{"compound": "MnPt3Zn2", "space_group": "P4/mmm", "method": "ML-DFT (r2SCAN)", "bulk modulus [GPa]": 189}
{"compound": "Mg12Ge2TeSe2S16", "space_group": "P63mc", "method": "ML-r²SCAN+rVV10", "bulk modulus [GPa]": 63}
{"compound": "Tc3Si", "space_group": "P4/mmm", "method": "ML-DFT (r2SCAN)", "bulk modulus [GPa]": 299}
{"compound": "SbFeAs4", "space_group": "P6222", "method": "ML-DFT (r2SCAN)", "bulk modulus [GPa]": 77}